Machine-learning estimates, not calculations

formula  method  remark  work per unit area to separate the interface into two free surfaces [J/m^2]
InPO4 (010)/InGaN2 (010) [wurtzite (10-10)] stack  ML-r2SCAN+rVV10  -  2.65
P63/mmc Ru(0001) on P4/mcc NbTe4(100)  ML-r2SCAN+rVV10  -  1.71
ZrPtGe (100)/LaCu2 (10-11) stack  ML-r2SCAN+rVV10  -  2.52
V5Si3 (100)/Ba2ZrO4 (001) stack  ML-r2SCAN+rVV10  this method failed a lab check: work of separation  1.54
Ho (0001)/SrMg2Sb2 (0001) stack  ML-r2SCAN+rVV10  this method failed a lab check: work of separation  1.61
HoMg (110)/LiBr (100) stack  ML-r2SCAN+rVV10  this method failed a lab check: work of separation  0.42
Fd-3m YPt2(111) on P63/mmc ZrNi3(0001)  ML-r2SCAN+rVV10  -  3.93
P-6m2 TaN(10-10) on Fd-3m LaNi2(110)  ML-r2SCAN+rVV10  -  2.81